ML estimates.

ML-HSE06 with spin–orbit coupling gives the Ga0.25In0.75P/GaSb0.5As0.5 heterojunction on InP(001) an estimated first layer's gap of 1.35 eV.
ML-DFT-r2SCAN predicts that VMnIrSi (F-43m) has an interband ε2 (1 eV) of 13.5.
ML-r2SCAN+rVV10 predicts that tetragonal Al1 Po2 Tl1 (I4/mcm, tetragonal) has an estimated least direct gap with spin-orbit coupling of 0.23 eV.
ML-DFT-r2SCAN gives monoclinic Ge2 O6 Ti1 (C2/c, monoclinic) an ionic permittivity of 8.6.